Ta₅O₃ [I4/mcm], neutral O vacancy (VO), O-rich conditions by ML-r2SCAN -> total moment difference (final − initial) 0.00 Bohr magnetons
CrMnGaC [R3m], neutral C vacancy (VC), C-rich conditions by ML-r2SCAN -> total moment difference (final − initial) 1.34 Bohr magnetons
SmAu₂Zn₉ [I4₁/amd], neutral Au vacancy (VAu), Au-rich conditions by ML-r2SCAN (remark: 4f moments left out) -> total moment difference (final − initial) 0.00 Bohr magnetons
Ir12PdAu [Imma], neutral Au vacancy, Au-rich by ML-r2SCAN -> total moment difference (final − initial) 0.00 Bohr magnetons
La₃SbO₃ [C2/m], neutral Sb vacancy (VSb), Sb-rich conditions by ML-r2SCAN -> total moment difference (final − initial) 1.00 Bohr magnetons
Ca₃Sn₅S₁₂ [Immm], neutral Sn vacancy (VSn), Sn-rich conditions by ML-r²SCAN+rVV10 -> total moment difference (final − initial) 0.00 Bohr magnetons
Al2S3 [R-3c], neutral Al vacancy, Al-rich by ML-r2SCAN -> total moment difference (final − initial) 1.08 Bohr magnetons
Y4AlC3 [P63/mmc], neutral Y vacancy, Y-rich by ML-r2SCAN -> total moment difference (final − initial) 0.01 Bohr magnetons
Y2Rh7 [R-3m], neutral Y vacancy, Y-rich by ML-r2SCAN -> total moment difference (final − initial) 0.01 Bohr magnetons
Zr₄Pt₃Ag [R3̄m], neutral Zr vacancy (VZr), Zr-rich conditions by ML-r2SCAN -> total moment difference (final − initial) 0.01 Bohr magnetons
La₂Nd₃O₁₀ [Pn3̄], neutral Nd vacancy (VNd), Nd-rich conditions by ML-r2SCAN (remark: 4f moments left out) -> total moment difference (final − initial) -0.29 Bohr magnetons
Y₂Ni₃Fe₅ [Ibam], neutral Ni vacancy (VNi), Ni-rich conditions by ML-r2SCAN -> total moment difference (final − initial) -0.11 Bohr magnetons
Pb2(CO3)Br2 [P4/mbm], neutral Pb vacancy, Pb-rich by ML-r2SCAN -> total moment difference (final − initial) 0.02 Bohr magnetons
Ba3MoN4 [C2/c], neutral Ba vacancy, Ba-rich by ML-r2SCAN -> total moment difference (final − initial) 1.94 Bohr magnetons
Ca₂CuCd₂P₃ [P6₃/mmc], neutral Cd vacancy (VCd), Cd-rich conditions by ML-r2SCAN -> total moment difference (final − initial) 0.00 Bohr magnetons
calcium hydroxide (Ca(OH)₂) [P2₁2₁2₁], neutral Ca vacancy (VCa), Ca-rich conditions by ML-r2SCAN -> total moment difference (final − initial) 0.74 Bohr magnetons
NiB4O7 [Pnma], neutral Ni vacancy, Ni-rich by ML-r2SCAN -> total moment difference (final − initial) 2.14 Bohr magnetons
Hf₂ZnIn₂CuN₆ [P1], neutral Zn vacancy (VZn), Zn-rich conditions by ML-r2SCAN -> total moment difference (final − initial) 0.01 Bohr magnetons
CdMgS2 [R3m], neutral Cd vacancy, Cd-rich by ML-r²SCAN+rVV10 -> total moment difference (final − initial) 0.00 Bohr magnetons
LaIr₂P₂ [I4/mmm], neutral La vacancy (VLa), La-rich conditions by ML-r2SCAN -> total moment difference (final − initial) 0.00 Bohr magnetons
SrSn(PO₄)₂ [C2/m], neutral O vacancy (VO), O-rich conditions by ML-r2SCAN -> total moment difference (final − initial) 0.00 Bohr magnetons
copper aluminum diselenide (CuAlSe₂) [I4̄2d], neutral Se vacancy (VSe), Se-rich conditions by ML-r2SCAN -> total moment difference (final − initial) 0.00 Bohr magnetons
ZnCo₂(PO₄)₂ [P1], neutral Co vacancy (VCo), Co-rich conditions by ML-r²SCAN+U -> total moment difference (final − initial) 3.35 Bohr magnetons
AgZn₂InSe₄ [I4̄2m], neutral Se vacancy (VSe), Se-rich conditions by ML-r2SCAN -> total moment difference (final − initial) 0.00 Bohr magnetons
TiAs₆P₂C₃ [R3̄m], neutral Ti vacancy (VTi), Ti-rich conditions by ML-r2SCAN -> total moment difference (final − initial) 0.01 Bohr magnetons
USiO [Pmm2], neutral Si vacancy (VSi), Si-rich conditions by ML-r2SCAN -> total moment difference (final − initial) 0.92 Bohr magnetons
Gd₂GeO₅ [C2/c], neutral Gd vacancy (VGd), Gd-rich conditions by ML-r2SCAN -> total moment difference (final − initial) 4.51 Bohr magnetons
ScCa₆Ge₆ [Amm2], neutral Ge vacancy (VGe), Ge-rich conditions by ML-r2SCAN -> total moment difference (final − initial) 0.00 Bohr magnetons
Bi2Mg4Te9 [P-3c1], neutral Te vacancy, Te-rich by ML-r2SCAN -> total moment difference (final − initial) 0.00 Bohr magnetons
Ag₄Al₃Ge₃O₁₂I [P4̄3n], neutral Ge vacancy (VGe), Ge-rich conditions by ML-r2SCAN -> total moment difference (final − initial) 0.06 Bohr magnetons
GdRuO₃ [Pnma], neutral Ru vacancy (VRu), Ru-rich conditions by ML-r²SCAN+U -> total moment difference (final − initial) 2.76 Bohr magnetons
Er4Sc6Ni5O20 [Fd-3m], neutral Ni vacancy, Ni-rich by ML-r²SCAN+U (remark: 4f moments left out) -> total moment difference (final − initial) 1.43 Bohr magnetons